{"formula": "Cu3Au(111) contact to 1L-ZrSe3", "xc": "ML-r²SCAN+rVV10", "unrelaxed separation energy per unit area [J m⁻²]": 1.33}
{"formula": "Pd(100) contact to 1L-ZrS3", "xc": "ML-r²SCAN+rVV10", "unrelaxed separation energy per unit area [J m⁻²]": 2.33}
{"formula": "monolayer Bi2Te3 on Mo(111)", "xc": "ML-r²SCAN+rVV10", "unrelaxed separation energy per unit area [J m⁻²]": 2.90}
{"formula": "Fe(100) contact to 1L-WS2", "xc": "ML-r²SCAN+rVV10", "unrelaxed separation energy per unit area [J m⁻²]": 1.12}
{"formula": "ZrN(100) contact to 1L-GaS", "xc": "ML-r²SCAN+rVV10", "unrelaxed separation energy per unit area [J m⁻²]": 1.45}
{"formula": "Sc(10-10) contact to 1L-WSi2N4", "xc": "ML-r²SCAN+rVV10", "unrelaxed separation energy per unit area [J m⁻²]": 0.42}
{"formula": "monolayer Bi2Se3 on NiTe2", "xc": "ML-r²SCAN+rVV10", "unrelaxed separation energy per unit area [J m⁻²]": 0.29}
{"formula": "TiTe2 contact to 1L-MoSe2", "xc": "ML-r²SCAN+rVV10", "unrelaxed separation energy per unit area [J m⁻²]": 0.28}
{"formula": "NbSe2 contact to 1L-SnS", "xc": "ML-r²SCAN+rVV10", "unrelaxed separation energy per unit area [J m⁻²]": 0.40}
{"formula": "monolayer WSi2N4 on Ru(11-20)", "xc": "ML-r²SCAN+rVV10", "unrelaxed separation energy per unit area [J m⁻²]": 0.87}
{"formula": "RuAl(110) contact to 1L-WSSe (S side down)", "xc": "ML-r²SCAN+rVV10", "unrelaxed separation energy per unit area [J m⁻²]": 1.39}
{"formula": "monolayer ZrS2 on ZrSiSe", "xc": "ML-r²SCAN+rVV10", "unrelaxed separation energy per unit area [J m⁻²]": 0.26}
{"formula": "IrTe2 contact to 1L-HfSe2", "xc": "ML-r²SCAN+rVV10", "unrelaxed separation energy per unit area [J m⁻²]": 0.28}
{"formula": "Ru(10-10) contact to 1L-MoS2", "xc": "ML-r²SCAN+rVV10", "unrelaxed separation energy per unit area [J m⁻²]": 1.84}
{"formula": "Al(100) contact to 1L-α-In2Se3 (octahedral In down)", "xc": "ML-r²SCAN+rVV10", "unrelaxed separation energy per unit area [J m⁻²]": 4.03}
{"formula": "monolayer Bi2Se3 on Ti(0001)", "xc": "ML-r²SCAN+rVV10", "unrelaxed separation energy per unit area [J m⁻²]": 5.69}